Neither calculated nor measured, every value below is a machine-learned model's estimate of what the named method would find. Some random noise has been added.

As for the defect in diamond cubic silicon (Fd-3m) made by adding one vanadium atom in an interstitial position to a vacancy with four B on neighbouring lattice sites (remark: all defects neutral), the interstitial-to-cluster binding energy with estimated DFT-HSE06 comes out at about 3.69 eV.
With the estimated DFT-HSE06 functional, the E<sub>b</sub> (neutral pair from neutral constituents, > 0 is attractive) for a pair made of Ag at an interstitial site and Cu at an interstitial site in zinc blende SiGe (an ordered alloy) works out to about 0.9 eV.
We consider Ru at an interstitial site at the buried interface of NbGe2 (CrSi2 type)-covered Si(110) (remark: an idealized interface), for which the estimated DFT-r2SCAN best-site segregation energy (interface minus semiconductor interior) is about -2.3 eV.
At the estimated r²SCAN+rVV10 level, the work of separation for TiN(001) on B-type pentoxide-structured Nb2O5(111) with 9.9e14 atoms/cm² of C between them (remark: this method failed a lab check: a work of adhesion's change between two substrates) is 0.5 J m⁻².
We report the estimated r²SCAN+rVV10 impurity-modified work of separation for Sn(100) on B-terminated aluminium diboride-structured HfB2(0001) with an amount of N equivalent to 0.70 ML between them (remark: this method has passed no lab check, and failed one on pairs that react) as 1.93 J m⁻².
The binding energy Eb (neutral defects, positive if bound) that estimated DFT-HSE06 assigns to a complex of a substitutional H impurity and a substitutional As impurity (H_C–As_C) in cubic C (Fd-3m, no. 227) is about 7.13 eV.
[estimated DFT-HSE06] The complex binding energy (positive = bound) for neutral defects for the Tiᵢ-V(O) associate in sinoite (disilicon dinitride oxide) is 2.7 eV.
We consider an interstitial Au atom at the Ge(111) face beneath a layer of La (fcc) (remark: an idealized interface), for which the estimated DFT-r2SCAN dopant segregation energy (positive if the dopant prefers the semiconductor interior to every interface site) is -4.5 eV.
Within the estimated DFT-r2SCAN approximation, the interfacial dopant segregation energy for the Er/Si(001) interface with the Fe interstitial (remark: an idealized interface) takes the value -2.5 eV.
Estimated DFT-HSE06 | an interstitial sulfur atom adjacent to zinc at the tungsten position in 2H-tungsten(IV) selenide (P6₃/mmc, No. 194) | pairing energy (isolated defects minus complex) for neutral defects | about 1.0 eV
This section concerns the complex formed by Ge at a substitutional site and a Fe interstitial in diamond cubic Si, whose pair binding energy for neutral defects (isolated defects minus complex) in estimated DFT-HSE06 is 0.2 eV.
For reference, the estimated DFT-r2SCAN interface segregation energy (lowest-energy interface site minus semiconductor bulk site) for the Ti_i defect at the buried interface of VIr3 (relaxed from COD 1538096)-covered Si(111) (remark: an idealized interface) is -2.3 eV.
Next is the N_Si substitutional defect where Al2Mg2O5 meets Si(001) (remark: an idealized interface; a learned potential made the glass), where estimated DFT-r2SCAN puts the interface segregation energy (referenced to the dopant inside the semiconductor, negative if the best interface site attracts it) at -1.6 eV.
At the estimated DFT-r2SCAN level, the segregation energy (final minus initial energy as the dopant leaves the semiconductor interior for the best interface site) for an interface between Mg (hcp) and Si(110) containing an extra Pd atom between lattice sites (remark: an idealized interface) is about -2.2 eV.
System: the Ni(001)/rock salt-structured SrO(001) junction incorporating Cl at 3.8 atoms per nm² (remark: this method failed a lab check: a work of adhesion's change between two substrates); functional: estimated r²SCAN+rVV10; relaxed work of separation: 0.6 J m⁻².
For a single Zr interstitial in the interfacial region of Dy2O3/SiGe(001) (remark: an idealized interface; a learned potential made the glass), we find the estimated DFT-r2SCAN dopant segregation energy (positive if the dopant prefers the semiconductor interior to every interface site) to be -6.1 eV.
Within estimated DFT-HSE06, the total binding energy for the Se3BeV cluster in diamond-cubic Ge (remark: all defects neutral) comes to 7.1 eV.
For a system consisting of an interstitial Pd atom sitting between the YSb (rock salt) film and the Ge(001) surface (remark: an idealized interface), the estimated DFT-r2SCAN bulk-to-interface segregation energy is -1.60 eV.
